Learned estimates of DFT results (not first-principles results).

[ML-r²SCAN] SrCo4As3 (Pnma): bulk elastic modulus = 94 GPa
[ML-r²SCAN+rVV10] SrPdPtSb2 (P21/m): bulk elastic modulus = 96 GPa
[ML-r²SCAN with hybrid band edges] film of La0.8Y0.2O1.5 on ML WS2 (remark: a learned potential made the glass; this method failed a lab check): conduction-band edge of La0.8Y0.2O1.5 above that of WS2 = 3.43 eV
[ML-HSE] BeCdTe2 (P-4m2), (118) surface plane, from the bulk band edges: IP = 5.53 eV